Estimates, from a fitted model

Columns: ML-estimated formation enthalpy per atom [eV atom⁻¹]; ML-estimated polycrystalline bulk modulus [GPa]; ML-estimated volume per atom [Å³]
Ho2ZnO4 is -3.31 140 13.98
Ho7Ir is -0.35 52 28.7
TcS22 is -0.09 11 25.7
Ba2SrP4IrO15 is -2.72 71 13.62
ZrC0.2N0.8 is -1.78 240 12.24
MgH is -0.12 43 12.07
In7Se10 is -0.61 31 28.3
Yb0.5In0.5OF is -3.25 140 12.52